Estimates, from a fitted model

Columns: ML-estimated energy of formation [eV/atom]; ML-estimated elastic modulus [GPa]; ML-estimated Debye temperature [K]
Pt3As: -0.24 127 200
MgZn4S5: -1.18 78 340
gold trisulfide: 0.00 37.0 160
Ba2CoMoS6: -1.36 65 260
P2H4O3: -1.07 18.5 270
Li2.9Rb0.1InF6: -3.03 66 400
Co2SnIn: -0.07 153 310
potassium hexabromopalladate: -1.12 17.4 140
vanadium(V) chloride: -1.08 14.9 170
Sr3Os2O7: -2.23 159 380
Ba3TaP3O: -1.58 58 220
GaFeF6: -2.77 87 430
NaCaN: -0.53 89 470
Li3BAs2 [P42/mnm, tetragonal]: -0.47 42.7 290
MnAg2SnS4: -0.51 42.3 210
LuGa2: -0.63 130 280
K2GeSb2Se6: -0.62 25.2 160
Se2N5: 0.71 16.0 180
Ni2GaW: -0.20 148 250
PrMn12: -0.04 161 390
RbHgBr3: -1.19 22.2 130
NiZn5: -0.19 137 350
H5CBr2O4: -0.85 17.5 220
SrHo2NiO5: -3.12 187 380
TaW7: -0.07 385 370
Sr3Ga2N4: -0.83 131 390
Ga2TiO4F2: -2.78 195 560
CaMg2H6N4: -0.63 63 500
Cu2ZnIn: -0.07 93 250
Na2Mn2Cl2O15: -0.76 25.8 270
Cs2LiGdCl6: -2.48 29.0 190
SbMo4: 0.00 226 350